| formula | space group | system | method | remark | result |
|---|---|---|---|---|---|
| cubic ZnS(110)/α-GaF3(10-11) junction | - | - | ML-r²SCAN+rVV10 | this method failed a lab check | work of separation 0.8 J/m² |
| MgNi2Ge2 | I4/mmm | - | ML-r²SCAN | - | phonon-limited resistivity at 300 K 19 μΩ cm |
| orthorhombic Bi2SiO5 | Cmc21, #36 | Cl(O) | ML-DD-RSH-CAM | further charges may be stable | transition level above valence band (+1/0) 4.8 eV |
| rhombohedral Sr2PbSnTe4 | R-3m, #166 | - | ML-r²SCAN | - | hole mass 0.6 m_e |
| Sr0.5Pb0.5Zr0.5Sn0.5O3–Ba0.5Ca0.5SnO3 heterointerface grown on LaScO3(001) | - | - | an ML model of a dielectric-dependent hybrid + SOC | this method failed a lab check | electron barrier from the first layer into the second -1.7 eV |
| tetragonal MgCo2Al | P4/mmm, #123 | (111) facet | ML-r²SCAN | - | work function 4.3 eV |
| triclinic Ca3Y3Ag2SO | P-1, #2 | - | ML-r²SCAN+rVV10 | - | estimated band gap 0.0 eV |
| Ge(TeO3)2 | P-3 | (3-2-11) surface | ML-r²SCAN+rVV10 | - | ionization energy 6.7 eV |
| c-BN(001) contacted by YPb2 | - | - | ML-r²SCAN | - | interface energy 3.2 J/m² |
| rhombohedral Pd12Cu6Se | R-3, #148 | - | ML-r²SCAN | - | bulk modulus 167 GPa |
| orthorhombic Ga14Ge6Pd7 | Imm2, #44 | - | ML-r²SCAN | - | bulk modulus 97 GPa |
| orthorhombic GeSe(100)/cation-ordered rock-salt Li3NbO4(100) junction | - | - | ML-r²SCAN+rVV10 | this method failed a lab check | work of separation 0.4 J/m² |
| cubic CuSi4S8 | F-43m, #216 | - | ML-r²SCAN | - | bulk modulus 79 GPa |
| Si(110) contacted by ScAl3, with S segregation | - | - | ML-r²SCAN with HSE06 band edges | this method failed a lab check | electron barrier 0.4 eV |
| tetragonal Li2Ca3Nb4O13 | I4/mmm, #139 | - | ML-r²SCAN+rVV10 | - | bulk modulus 145 GPa |
| amorphous C51Zr49 at 2.861 g/cm³ | - | - | ML-r²SCAN+rVV10 | a learned potential made the glass | Young's modulus 242 GPa |